Surrogate-model predictions

Crystal  Method  Remark  Work of separation [J/m²]
tetragonal BaMoO4(101) with a TaN(10-10) (P-6m2) overlayer  estimated r2SCAN+rVV10  this method failed a lab check: work of separation  0.4
tetragonal K2UO4(001) with a cubic Na3OCl(100) overlayer  estimated r2SCAN+rVV10  -  0.7
Ba(110) on PbO(001) (litharge structure)  estimated r2SCAN+rVV10  this method failed a lab check: a work of adhesion's change between two substrates  0.5
P41212 SiO2(101) on I4/mmm Sr4P2O(101)  estimated r2SCAN+rVV10  -  2.7